Estimated by a model fitted to DFT

estimated r2SCAN+rVV10 predicts that the NbO(100)/SrMg(100) interface has a work of separation of 2.48 J/m².

estimated r2SCAN+rVV10 predicts that Zn(0001) on a Mo2C(111) substrate (remark: this method has passed no lab check, and failed one on pairs that react) has a work of separation of 2.63 J/m².

estimated r2SCAN+rVV10 predicts that the Sb2Te(0001)/NdGa2(0001) interface has a work of separation of 2.04 J/m².

estimated r2SCAN+rVV10 predicts that Pm-3m TbHg(111) on Fd-3m C(111) (remark: this method failed a lab check: work of separation) has a work of separation of 4.01 J/m².

estimated r2SCAN+rVV10 gives the FePd(101)/Fe3Al2Si4(001) interface a work of separation of 3.62 J/m².

estimated r2SCAN+rVV10 gives the ScSb(100)/Ba2MgWO6(100) interface (remark: this method failed a lab check: work of separation) a work of separation of 1.35 J/m².

estimated r2SCAN+rVV10 gives the Si(111)/GdNbO4(110) interface a work of separation of 1.55 J/m².

estimated r2SCAN+rVV10 gives the LiGa(110)/Li(111) interface a work of separation of 1.27 J/m².

estimated r2SCAN+rVV10 predicts that the TaAs2(20-1)/TiB(001) interface has a work of separation of 3.12 J/m².

estimated r2SCAN+rVV10 predicts that Pm-3m LaZn(111) on I4/mmm OsAl2(110) (remark: this method failed a lab check: work of separation) has a work of separation of 2.72 J/m².

estimated r2SCAN+rVV10 gives the Bi3Se4(0001)/CuPN2(110) interface (remark: this method failed a lab check: work of separation) a work of separation of 0.51 J/m².

estimated r2SCAN+rVV10 predicts that the TiTc(111)/BaMg2Bi2(0001) interface (remark: this method failed a lab check: work of separation) has a work of separation of 2.38 J/m².

estimated r2SCAN+rVV10 predicts that the Mo5Si3(100)/NbSb2(10-1) interface has a work of separation of 2.53 J/m².

estimated r2SCAN+rVV10 predicts that P4/mmm TaRu(101) on Fm-3m Yb(110) has a work of separation of 2.25 J/m².

estimated r2SCAN+rVV10 gives the LaPt2(100)/Ta3AlC2(0001) interface a work of separation of 3.63 J/m².

estimated r2SCAN+rVV10 predicts that the Ru4Si3(001)/BeO(10-10) interface (remark: this method failed a lab check: work of separation) has a work of separation of 0.99 J/m².

estimated r2SCAN+rVV10 gives the HfO2(010) [Pbca]/BaTiF6(10-10) interface a work of separation of 1.5 J/m².

estimated r2SCAN+rVV10 gives the Zr3AlN(010)/Rb2PtCl6(111) interface (remark: this method failed a lab check: work of separation) a work of separation of 2.04 J/m².

estimated r2SCAN+rVV10 gives Pt(001) on a CaF2(110) substrate (remark: this method failed a lab check: a work of adhesion's change between two substrates) a work of separation of 0.59 J/m².

estimated r2SCAN+rVV10 gives P4/mbm V3B2(110) on Pm-3m LuMg(111) a work of separation of 3.35 J/m².

estimated r2SCAN+rVV10 predicts that the Hf2Ge(101)/hexagonal CdS(10-10) interface (remark: this method failed a lab check: work of separation) has a work of separation of 1.58 J/m².

estimated r2SCAN+rVV10 gives Pd(111) on Ni2B(112) (CuAl2 structure) (remark: this method has passed no lab check, and failed one on pairs that react) a work of separation of 4.07 J/m².

estimated r2SCAN+rVV10 predicts that the Pt(111)/Sc5Ge3(10-10) interface has a work of separation of 4.93 J/m².

estimated r2SCAN+rVV10 predicts that P63/mmc Ti3Al(0001) on Fm-3m Ni(111) has a work of separation of 5.07 J/m².